Machine-learning estimates (not calculations):

Compound; Symmetry; Theory; Remark; Highest-frequency Γ mode without LO–TO splitting [cm-1]
ordered CdTe0.5S0.5; P3m1; ML-HSEsol; without LO-TO splitting; 262
In6Gd2Yb; R3m; ML-r²SCAN; without LO-TO splitting; 164
trirutile-type MoNbLiO6; -; ML-r²SCAN; without LO-TO splitting; 938
Cu2F5; C2/c; ML-r²SCAN; without LO-TO splitting; 567
Sc5As2P; P63/mcm; ML-r²SCAN; without LO-TO splitting; 341
InMg3LaAs4; Pnma; ML-r2SCAN+rVV10; without LO-TO splitting; 312
Fe3CrAl2O9; Imm2; ML-r2SCAN+U; without LO-TO splitting; 784
Ru2PrAs2; I4/mmm; ML-r²SCAN; without LO-TO splitting; 273
PaLiRb2Te4; P-1; ML-r2SCAN+rVV10; without LO-TO splitting; 250
LaAlMgO4; Pnma; ML-r²SCAN; without LO-TO splitting; 814
Ga6Zn3SiTe2S12; C2; ML-r²SCAN; without LO-TO splitting; 468
ordered Cs2K2Mg0.5Zn0.5P2; R-3m; ML-HSEsol; without LO-TO splitting; 414